amorphous Zr19.7Te10.5La3.7O66
functional: ML-r2SCAN meta-GGA
remark: a learned potential made the glass
low-frequency dielectric constant: 20.2

amorphous Si26Mg12.2O56.8N4.9
functional: ML-r2SCAN meta-GGA
remark: a learned potential made the glass
low-frequency dielectric constant: 6.17

amorphous indium-arsenic-sulfur (4 at.% In, 4 at.% As and 92 at.% S)
functional: ML-r2SCAN meta-GGA
remark: a learned potential made the glass
low-frequency dielectric constant: 5.70

amorphous gallium-aluminum-tellurium-selenium (34 at.% Ga, 25 at.% Al, 23 at.% Te and 18 at.% Se)
functional: ML-r2SCAN meta-GGA
remark: a learned potential made the glass
low-frequency dielectric constant: 14.0

amorphous Hf22.5Sr7.1Zr6.1O64.3
functional: ML-r2SCAN meta-GGA
remark: a learned potential made the glass
low-frequency dielectric constant: 18.0

amorphous Al14.8Ti14.4Zn11.9O51.3N7.7
functional: ML-r2SCAN meta-GGA
remark: a learned potential made the glass
low-frequency dielectric constant: 16.4

amorphous Si24.5La5.2Ca4.5Li3O62.8
functional: ML-r2SCAN meta-GGA
remark: a learned potential made the glass
low-frequency dielectric constant: 7.9

amorphous Al34.8Te4.3O60.9
functional: ML-r2SCAN meta-GGA
remark: a learned potential made the glass
low-frequency dielectric constant: 9.5